- ZrNiSi (Pnma): ML-DFT (r2SCAN) width of the hyperbolic region 0.00 eV
- Dy6Si3Cl4F2 (P3_1, #144): ML-r2SCAN+rVV10 shifted to the HSE06 gap double refraction for 589 nm light 0.9
- AlNa3B4O9 (P2_1/m, #11): ML-DFT (r2SCAN) electron Fröhlich coupling constant 2.7
- BaCa17Mg2Zn49Cu7 (R3m): ML-DFT (r2SCAN) visible light transmittance of a 10 nm film 27 %
- Ni5HfSi (P4/mmm, #123): ML-DFT (r2SCAN) (ρλ)_max (worst transport axis) 37 ×10⁻¹⁶ Ω m²
- CuCo6SiS2O16 (R-3m, #166): ML-r2SCAN+U phonon free energy at 600 K -20 meV per atom
- LiAsF6 (lithium hexafluoroarsenate) (R-3, #148): ML-DFT (r2SCAN) mean phonon frequency 349 1/cm
- Ni11In2TaSm4 (Immm, #71): ML-DFT (r2SCAN) (remark: 4f moments left out) net magnetic moment μ 0.00 μB per atom